Machine-learning estimates, not calculations

| formula | space group | case | functional | E_B (neutral) [eV] |
|---|---|---|---|---|
| monoclinic HfO2 | P21/c | Li on Hf's site next to Nb on Hf's site | estimated HSE06 | 3.09 |